amorphous Fe72Nb5Ge7B16 was studied in ML-DFT (r2SCAN) (remark: a learned potential made the glass), where its formation energy per atom equals 0.03 eV per atom.
4H-SiC covered by amorphous Si0.7Tb0.3O1.13N0.48 was studied in ML-r2SCAN with hybrid band edges (remark: a learned potential made the glass; this method failed a lab check; 4f levels left out), where its conduction band offset (Si0.7Tb0.3O1.13N0.48 minus 4H-SiC) equals 1.75 eV.
IrOs on amorphous HfO2 was studied in ML-DFT (r2SCAN) (remark: a learned potential made the glass; this method failed a lab check), where its metal gate effective work function equals 4.55 eV.
Within ML-DFT (r2SCAN), the Cd3Al–amorphous HfO2 interface, with 7 O/nm² at the interface (remark: a learned potential made the glass) is found to have an unrelaxed Wad of 3.74 J/m2.
BiAsSe3 [No. 14] was studied in ML-r2SCAN+rVV10, where its ΔEf equals -0.23 eV per atom.
Within ML-DFT (r2SCAN), Sc10BaS16 [No. 2] is found to have a hole effective mass of 0.91 m0.
monoclinic Sb2AsS2(20-1) on stannite-type Ag2ZnSnS4(001) was studied in ML-r2SCAN+rVV10 (remark: this method failed a lab check), where its ideal work of separation equals 0.50 J/m2.
Within ML-r2SCAN+rVV10, 2L-CuZr2NH2Br (remark: this method failed a lab check) is found to have a W_sep of 0.352 J/m2.
NbFe4Te6Mo [No. 99] was studied in ML-hybrid DFT (HSE06), where its estimated energy band gap equals 0.05 eV.
Within ML-r2SCAN with hybrid band edges, Ge covered by amorphous Sn0.7Ca0.3O1.7 (remark: a learned potential made the glass; this method failed a lab check) is found to have a conduction band offset (Sn0.7Ca0.3O1.7 minus Ge) of 0.06 eV.
Within ML-HSE06 with spin–orbit coupling, the junction between Si0.0625Ge0.9375 and Si0.9375Ge0.0625 on Si0.5Ge0.5(001) (remark: this method failed a lab check) is found to have a barrier height for holes going from Si0.0625Ge0.9375 to Si0.9375Ge0.0625 of 0.69 eV.
Within ML-hybrid DFT (HSE06), Si15O8N14 [Cmc21] is found to have an estimated energy band gap of 4.60 eV.
Cu2HfK8Cs3SbTe7 [No. 87] was studied in ML-DD-RSH-CAM with spin-orbit coupling, where its estimated energy band gap equals 2.60 eV.
Within ML-DFT (r2SCAN), the (310) Ag3Ho3Sb4 surface [No. 220] (remark: 4f levels left out) is found to have an ionization potential of 4.45 eV.
Within ML-DFT (r2SCAN), the (010) Ag5Zn3Sc2 surface [No. 72] is found to have a WF of 4.05 eV.
Within ML-DFT (r2SCAN), MgRaBaPoO6 [No. 225] is found to have a shear modulus of 79 GPa.